Estimates for ideal, clean interfaces

Formula	Functional	Remark	Work of separation [J/m²]
C2/m tantalum diantimonide (101̄) on a P2₁/m molybdenum ditelluride (001) substrate	surrogate r2SCAN+rVV10	-	0.34
Pm-3m HoHg(110) on Pbcn V2C(110)	surrogate r2SCAN+rVV10	-	3.3
Cu(111) on AlN(11−20) (wurtzite structure)	surrogate r2SCAN+rVV10	this method failed its lab check	1.8
R3̄c lanthanum aluminate (112̄0) on a R3c BiAlO₃(112̄0) substrate	surrogate r2SCAN+rVV10	-	3.66
Fm3̄m SnF₃(111) on a R3̄m boron subarsenide (0001) substrate	surrogate r2SCAN+rVV10	-	1.89
Pnma SrH2(001) on P63/mmc BaAgSb(10-12)	surrogate r2SCAN+rVV10	-	0.68
P6̄2m Pt₂Ge(101̄0) on a P6₃/mmc ruthenium(0001) substrate	surrogate r2SCAN+rVV10	-	3.85
P6₃/mmc Nb₂AlC(0001) on a Pnnm platinum dioxide (100) substrate	surrogate r2SCAN+rVV10	this method failed a lab check: work of separation	5.69
P4/mmm NbIr(101) on a P4/mmm MnGa(001) substrate	surrogate r2SCAN+rVV10	-	4.28
Pm3̄m scandium trialuminide (110) on a R3m nickel(II) sulfide (022̄1) substrate	surrogate r2SCAN+rVV10	-	2.73
Pm3̄m TiIr₃(110) on a Pnma cobalt monoboride (210) substrate	surrogate r2SCAN+rVV10	-	4.69
P4/mmm PdHg(101) on a P6̄m2 zirconium monotelluride (112̄0) substrate	surrogate r2SCAN+rVV10	-	1.61
I4/mmm ZrAl3(001) on I-4 Zr3Te(100)	surrogate r2SCAN+rVV10	-	2.59
C2/m Nb₆C₅(111̄) on an Immm Na₂PtO₂(011) substrate	surrogate r2SCAN+rVV10	this method failed a lab check: work of separation	2.37
Fm3̄m PaAs(100) on a P4̄3m copper vanadium selenide (100) substrate	surrogate r2SCAN+rVV10	this method failed a lab check: work of separation	1.13
Fd3̄m bismuth ruthenate (110) on a Pm3̄m SrTl(110) substrate	surrogate r2SCAN+rVV10	-	2.4
I4/mmm diplatinum silicide (112) on a Fm3̄m sodium hydride (100) substrate	surrogate r2SCAN+rVV10	this method failed a lab check: work of separation	1.11
C2/c Cu₆Sn₅(100) on a Fm3̄m platinum(111) substrate	surrogate r2SCAN+rVV10	-	3.28
Fm-3m SrSe(100) on Fm-3m LiF(100)	surrogate r2SCAN+rVV10	-	0.34
Fd3̄m SrPd₂(110) on a Fm3̄m tantalum nitride (100) substrate	surrogate r2SCAN+rVV10	-	1.91
P6₃/mmc vanadium aluminum carbide (0001) on a Cmcm vanadium monoboride (010) substrate	surrogate r2SCAN+rVV10	-	6.04
Fm3̄m lanthanum dihydride (110) on a Fm3̄m PtSn₂(111) substrate	surrogate r2SCAN+rVV10	-	1.44
Fm3̄m cesium fluoride (110) on an Immm RbO(011) substrate	surrogate r2SCAN+rVV10	-	0.32
Pm-3m TmAu(110) on I-42d AgGaSe2(110)	surrogate r2SCAN+rVV10	this method failed a lab check: work of separation	1.65